Provenance: each value below was estimated by a machine-learned model emulating the named method, and none was calculated or measured. Some random noise has been added.

Turning to a single Sb atom replacing Si in the interfacial region of amorphous Y0.8Al0.2O1.5/Si(001) (remark: an idealized interface; a learned potential made the glass), the ML-predicted r2SCAN segregation energy (final minus initial energy as the dopant leaves the semiconductor interior for the best interface site) amounts to 0.0 eV.
The ML-predicted HSE06 data give the pair binding energy (energy of the isolated neutral defects minus that of the neutral pair) for a defect pair in SiGe, ordered as zinc blende (the real alloy is random) with the Ru_Si substitutional defect next to vanadium on the Si sublattice as 1.0 eV.
Turning to germanium containing interstitial C attached to a single AlV defect, the ML-predicted HSE06 interstitial detachment energy (cost of moving the added interstitial far from the cluster, all species neutral) amounts to about 4.9 eV.
In this work, the segregation energy for N at an interstitial site at the Si(001) face beneath a layer of amorphous Si0.7Ge0.3O2 (remark: an idealized interface; a learned potential made the glass) at the ML-predicted r2SCAN level is -4.0 eV.
This section concerns one P atom in place of a host Ge atom located at the Ge(001)/Ni2Ge boundary (remark: an idealized interface), whose best-site segregation energy (interface minus semiconductor interior) in ML-predicted r2SCAN is -1.24 eV.
Within the ML-predicted r2SCAN approximation, the segregation energy per dopant atom for the NiSi (MnP type)/Ge(001) heterointerface hosting a single Ru interstitial (remark: an idealized interface) takes the value -2.89 eV.
With exchange and correlation described by ML-predicted HSE06, the pairwise binding energy for Hf on a host lattice site and a single O interstitial on neighbouring sites in silicon (remark: all defects neutral) is 1.4 eV.
ML-predicted HSE06 puts the pairing energy (isolated neutral defects minus neutral pair, positive if bound) for a defect pair in germanium with the S-on-Ge substitution next to a single Bi atom replacing Ge at 1.2 eV.
System: Al(111)/AlN(10-10) (wurtzite structure) with an amount of N equivalent to 0.56 ML between film and substrate (remark: this method failed its lab check); functional: ML-predicted r2SCAN+rVV10; work of adhesion (energy per area to part the interface into relaxed surfaces, leaving the impurity where the energy is lower): about 2.7 J/m2.
If ML-predicted HSE06 is used for an extra Ni atom between lattice sites and a single Br atom replacing Si on neighbouring sites in Si (Fd-3m), the resulting pair binding energy (neutral charge states, negative if unbound) is about 0.9 eV.
System: a single H interstitial placed at the Zr5Si3-on-Ge(110) interface (remark: an idealized interface); functional: ML-predicted r2SCAN; interface segregation energy: -2.2 eV.
In ML-predicted r2SCAN, the interface segregation energy (lowest-energy interface site minus semiconductor bulk site) associated with the Zn-on-Ge substitution at the Ti (hcp)/Ge(110) interface (remark: an idealized interface) is -1.5 eV.
Method: ML-predicted HSE06; property: full dissociation energy (cost of separating the cluster into a vacancy and individual dopants, all neutral); structure: a dopant-vacancy complex of composition CSbV in Si (Fd-3m); value: 1.9 eV.
